Surrogate-model predictions

[surrogate HSE06] diamond cubic Si (Fd-3m), Au on Si's site next to F on Si's site: binding energy (positive if they attract) (Au_Si(-1) + F_Si(0) → Au_Si–F_Si(-1)) = 2.17 eV
[estimated HSE06] β-silicon nitride, antimony-scandium pair (Sb_Si–Sc_Si): binding energy (positive if they attract) (Sb_Si(-3) + Sc_Si(-1) → Sb_Si–Sc_Si(-4)) = -1.01 eV
[ML-estimated HSE06] aluminum nitride, indium-vacancy pair (In_Al–V_Al): binding energy (positive if they attract) (In_Al(0) + v_Al(0) → In_Al–v_Al(0)) = 0.09 eV
[ML-estimated HSE06] cuprous oxide (Pn3̄m), carbon-chlorine pair (Cᵢ–Clᵢ) (remark: shallow levels aren't counted): transition level below conduction band (0/-1) = 0.75 eV
[ML-estimated HSE06] 2H-MoS2 (P63/mmc), W on Mo's site next to interstitial N: binding energy (positive if they attract) (Fermi level at the conduction band's bottom) = 0.07 eV
[ML-HSE06] monoclinic HfO2 (P21/c), B on Hf's site next to a vacancy of O: binding energy (positive if they attract) (B_Hf(-2) + v_O(0) → B_Hf–v_O(-2)) = 0.9 eV
[estimated HSE06] zinc-blende GaSb (F-43m), B on Ga's site next to Ga on Sb's site: binding energy (positive if they attract) (Fermi level at the conduction band's bottom) = 0.08 eV
[surrogate HSE06] zinc oxide, phosphorus-manganese pair (P_O–Mnᵢ): binding energy (positive if they attract) (P_O(-1) + Mn_i(+1) → P_O–Mn_i(0)) = 1.19 eV